Machine-learning estimates (not simulated directly)

Task: estimate the ML-r2SCAN result for Ni3V2O8 (P1, triclinic) (temperature: 300 K).
Answer: frequency below which heat is carried (90%) 143 cm-1

Task: estimate the ML-r2SCAN result for Pt2InAl2 (P63/mmc, hexagonal).
Answer: reflectance (633 nm) 57.9 %

Q: What does ML-r2SCAN+rVV10 give for Ba2Au4BiSb3 (P-4m2, tetragonal)?
A: The reflectance (633 nm) is 48.3 %.

Q: What does ML-DD-r2SCANH with spin-orbit coupling give for Ba6Y2Ga4O15 (P2/c, monoclinic)?
A: The excess of the least direct gap over the band gap by DD-r2SCANH is 0.003 eV.

Task: estimate the ML-r2SCAN result for CaRh3Sn2 (P6mm, hexagonal).
Answer: cohesive energy 4.72 eV/atom

Q: What does ML-r2SCAN+U give for CuCo2Cl6 (P42/mnm)?
A: The distance to the next valence band of its spin is 0.008 eV.

Task: estimate the ML-r2SCAN+SOC result for V3InAg3F11 (C2/m, monoclinic).
Answer: valence spin splitting coefficient α 0.0000 eV Å

Q: What does ML-r2SCAN+rVV10 give for ZrMo2(100) (Fd-3m) on top of LiF(100) (Fm-3m)?
A: The shortest distance across is 2.38 Å.

Task: estimate the ML-r2SCAN, against HSE06's band edges result for a K-for-Ba substitution (K_{Ba}) in Ba2Ta2O7 (Cmcm, orthorhombic).
Answer: defect's deepest level, from the nearer band edge 0.98 eV

Q: What does ML-HSE06 give for BaGaO3 (R-3, rhombohedral)?
A: The predicted band gap with spin-orbit coupling is 3.38 eV.

Q: What does ML-HSE06 give for a Ga-for-Te substitution (Ga_{Te}) in chekhovichite (Bi2Te2O5(TeO3)2) (remark: further charges may be stable)?
A: The transition level below conduction band (+1/0) is 2.95 eV.

Task: estimate the ML-r2SCAN result for W2Mn5Tc (Cmm2, orthorhombic).
Answer: elastic constant (C44) 94.7 GPa